# Machine-learning estimates for known or invented materials

Calculations on TiW2C3 [P-3m1] with ML-r²SCAN yield a bulk modulus K of 353 GPa.

Calculations on Zn$_4$ZrTi$_5$O$_{16}$ [#8] with ML-r²SCANh yield a formation enthalpy of -2.87 eV atom⁻¹.

With ML-r²SCAN+rVV10, we obtain for the Cu$_2$CoGeTe$_2$S$_2$(012) surface [#42] a specific surface energy of 0.55 J/m^2.

With an ML model of a dielectric-dependent hybrid + SOC, we obtain for β-(In$_x$Ga$_{1-x}$)$_2$O$_3$ (x = 0.125)/β-(Al$_x$In$_{1-x}$)$_2$O$_3$ (x = 0.75) grown on β-Al$_{0.5}$Ga$_{1.5}$O$_3$(001) (remark: this method failed a lab check) a conduction-band offset (β-Al$_{1.5}$In$_{0.5}$O$_3$ minus β-In$_{0.25}$Ga$_{1.75}$O$_3$) of 0.96 eV.

Calculations on amorphous SiO$_2$/HfO$_2$ with a mixed-oxide dipole layer (75% Ge, 25% Ti) with ML-r²SCAN (remark: a learned potential made the glass; this method failed a lab check; the HfO2 is largely crystalline) yield a ΔVt of -0.070 V.

With ML-r²SCAN+rVV10, we obtain for Cs$_4$PbCl$_6$ [#167] a predicted E$_{gap}$ of 4.63 eV.

Calculations on I/K site exchange in K$_{10}$O$_3$I$_4$ [#139] (charge: 0) with ML-r²SCAN yield a site-exchange energy for two neighboring atoms of 2.89 eV.

Calculations on Sc21S8 [I4/m] with ML-r²SCAN yield a shear modulus G of 43.4 GPa.